Machine-learning estimates, not calculations

Pnma titanium monosilicide (110)/Pca21 zirconia(100) by surrogate r2SCAN+rVV10 (remark: this method failed a lab check: work of separation) → work of separation 1.4 J/m²